Compound, Symmetry, Method, Predicted bandgap [eV]
LuGaF6, R-3, ML-DFT-HSE06, 8.94